Throughout this document, values are a machine-learned model's estimates of what the named functional would produce, not calculations or measurements. Some random noise has been added.

ML-predicted HSE06 pair stabilization energy (energy saved by combining two neutral defects into a neutral complex) for substitutional Zn on the Ge site and a single Ag atom replacing Ge on neighbouring sites in SiGe, ordered as zinc blende (the real alloy is random): 0.45 eV.
In this work, the binding energy (neutral pair relative to its separate neutral parts, positive if bound) for the Cl interstitial next to Pd at a site normally held by Sc in bixbyite Sc2O3 at the ML-predicted HSE06 level is 1.9 eV.
Q: What is the ML-predicted r2SCAN relaxed adhesion energy (work per area to split the interface, minimized over which surface keeps the impurity) for a film of NiAl(110) on TiB(101) (FeB structure) with C at 0.58 monolayer coverage at the interface (remark: not checked against measurements)? A: about 2.0 J/m2.
Question: For Ge (Fd-3m) with Ca substituting for Ge sitting right next to an extra Au atom between lattice sites, what is the binding energy (cost of moving the two defects far apart, all species neutral) in ML-predicted HSE06? Answer: about 2.8 eV.
The ML-predicted r2SCAN+rVV10 prediction for the relaxed work of separation (cost per unit area of detaching the film, with the impurity on the more favourable face) of an interface holding C at 0.82 monolayer coverage between Cu(111) and Co2Si-type Ni2Si(210) (remark: this method has passed no lab check, and failed one on pairs that react) is about 1.98 J/m2.
The ML-predicted HSE06 functional places the complex binding energy (sum of the two neutral formation energies minus that of the neutral pair) for cubic BN with H occupying one N site sitting right next to a single Fe interstitial at 5.92 eV.
The ML-predicted HSE06 data give the binding energy (cost of moving the two defects far apart, all species neutral) for the Na interstitial and the P-on-Si substitution on neighbouring sites in Si as 0.32 eV.
Density functional theory with ML-predicted HSE06 puts the pairwise binding energy for rhombohedral LaAlO3 containing one Si atom in place of a host O atom and an empty La lattice site as nearest neighbours (remark: all defects neutral) at 6.0 eV.
We report the ML-predicted HSE06 complex binding energy (sum of the two neutral formation energies minus that of the neutral pair) for Mg at a site normally held by Si with Sb on the C sublattice as its nearest neighbour in 4H-SiC as about 3.2 eV.
